Q: What does ML-r2SCAN+rVV10 with HSE06 band edges give for the ferroelectric orthorhombic HfO$_{2}$(110)/GaP(110) heterojunction?
A: The valence band step from GaP to HfO$_{2}$ is -3.19 eV.

Q: What does ML-r2SCAN+rVV10 with HSE06 band edges give for the SrO$_{2}$(001)/La$_{3}$TaO$_{7}$(100) heterojunction?
A: The valence band step from La$_{3}$TaO$_{7}$ to SrO$_{2}$ is -0.86 eV.

Task: estimate the ML-r2SCAN+rVV10 with HSE06 band edges result for P63/mmc BN(0001) on F-43m InSb(110), fit 2.
Answer: valence band step from InSb to BN -2.22 eV

Q: What does ML-r2SCAN+rVV10 with HSE06 band edges give for the CsCl(110)/GdScO$_{3}$(001) heterojunction (remark: 4f levels left out)?
A: The valence band step from GdScO$_{3}$ to CsCl is -1.79 eV.

Q: What does ML-r2SCAN+rVV10 with HSE06 band edges give for Ia-3 La2O3(110) on Immm RbO(011)?
A: The valence band step from RbO to La$_{2}$O$_{3}$ is -1.31 eV.

Q: What does ML-r2SCAN+rVV10 with HSE06 band edges give for Imma NiFe2O4(011) [spinel (111)] on I-42d AgGaSe2(110)?
A: The valence band step from AgGaSe$_{2}$ to NiFe$_{2}$O$_{4}$ is -1.02 eV.

Task: estimate the ML-r2SCAN+rVV10 with HSE06 band edges result for Ia-3 Lu2O3(110) on Pnma SrV2O6(100).
Answer: valence band step from SrV$_{2}$O$_{6}$ to Lu$_{2}$O$_{3}$ 2.81 eV

Q: What does ML-r2SCAN+rVV10 with HSE06 band edges give for the CaAgAs(0001)/BaSe(100) heterojunction?
A: The valence band step from BaSe to CaAgAs is 2.64 eV.

Q: What does ML-r2SCAN+rVV10 with HSE06 band edges give for the MgS(100)/MnF$_{2}$(100) heterojunction, coincidence cell 2?
A: The valence band step from MnF$_{2}$ to MgS is 0.88 eV.

Q: What does ML-r2SCAN+rVV10 with HSE06 band edges give for P-42m AgIn5Se8(001) on Pnnm RuAs2(010), fit 2?
A: The valence band step from RuAs$_{2}$ to AgIn$_{5}$Se$_{8}$ is -0.08 eV.

Task: estimate the ML-r2SCAN+rVV10 with HSE06 band edges result for the GaSe(0001) [P6$_{3}$/mmc]/ZrS$_{2}$(0001) heterojunction.
Answer: valence band step from ZrS$_{2}$ to GaSe 1.27 eV

Task: estimate the ML-r2SCAN+rVV10 with HSE06 band edges result for R-3m RbPrSe2(10-11) on I-42d CuInS2(110) (remark: 4f levels left out).
Answer: valence band step from CuInS$_{2}$ to RbPrSe$_{2}$ -0.28 eV

Task: estimate the ML-r2SCAN+rVV10 with HSE06 band edges result for the Cs$_{2}$HgO$_{2}$(001)/LaAsTe(001) heterojunction.
Answer: valence band step from LaAsTe to Cs$_{2}$HgO$_{2}$ -2.48 eV

Q: What does ML-r2SCAN+rVV10 with HSE06 band edges give for P63/mmc LiO(11-20) on P-4m2 HgCdTe2(100) [zincblende (110)]?
A: The valence band step from HgCdTe$_{2}$ to LiO is -1.73 eV.

Q: What does ML-r2SCAN+rVV10 with HSE06 band edges give for Fddd BaAu2P4(001) on Fd-3m Ge(100)?
A: The valence band step from Ge to BaAu$_{2}$P$_{4}$ is -0.64 eV.

Q: What does ML-r2SCAN+rVV10 with HSE06 band edges give for Pnma GeS(001) on Pm-3m Sr3BiN(100)?
A: The valence band step from Sr$_{3}$BiN to GeS is -0.84 eV.